Crystal, Space group, Theory, Result
rhombohedral ReK₃TeO₈, "R3m, #160", "ML-HSE06, on the structure from r²SCAN", electronic permittivity in HSE06 2.7
rhombohedral ZnSeF₆, "R3̄, #148", ML-r2SCAN, electronic permittivity 2.8
monoclinic CaB₂F₈, "C2/c, #15", ML-r²SCAN and r²SCAN+rVV10, electronic permittivity 1.9
BaVOF5, Pmc21, ML-HSE06, electronic permittivity 2.5
trigonal LaBiP₂O₈, "P3̄, #147", ML-r2SCAN, electronic permittivity 3.4
monoclinic CaSnB₂O₆, "Cm, #8", ML-r²SCANh, electronic permittivity 3.0
Fe3In5O12, Ia-3d, ML-r²SCANh, electronic permittivity 4.5
rhombohedral CeFe₃Bi₃SrO₁₂, "R3, #146", ML-r²SCAN+U and HSE06, electronic permittivity 5.8
Zn2MnF6, R3, ML-HSE06, electronic permittivity 2.2
orthorhombic PtSe₂, "Pnma, #62", ML-HSE06, electronic permittivity 17
monoclinic YLaO₃, "Cm, #8", ML-r2SCAN, electronic permittivity by r2SCAN 4.0
rhombohedral Bi₂SiTe₄, "R3̄m, #166", ML-r2SCAN, electronic permittivity 29
monoclinic Rb₃BAs₂, "C2/c, #15", ML-HSEsol, electronic permittivity 4.2
tetragonal Bi₃In₄NaS₁₁, "P4/nnc, #126", ML-r²SCAN and HSE06, electronic permittivity 7.1
orthorhombic ZnK₂SF₂, "Pnma, #62", ML-r2SCAN, electronic permittivity by r2SCAN 2.8
triclinic V₂₄Al₇ScO₇₂, "P1̄, #2", ML-r2SCAN, electronic permittivity by r2SCAN 3.8